Surrogate-model predictions

zinc sulphide (ZnS) (space group F$\bar{4}$3m), Si hopping between interstitial positions, zinc-blende, +2 charge state
functional: ML-predicted r²SCAN
migration barrier: 0.9 eV

gallium arsenide (GaAs), diffusion of the O$_{As}$-V$_{As}$ complex, +2 charge state
functional: ML-predicted r²SCAN
migration barrier: 2.55 eV